Mo5Si3/SiGe (110) Schottky junction
functional: ML-r2SCAN with HSE06 band edges
remark: this method failed a lab check
electron barrier height: 0.7 eV

RhBi/AlGaSb2 (001) Schottky junction
functional: ML-r2SCAN with HSE06 band edges
remark: this method failed a lab check
electron barrier height: 0.5 eV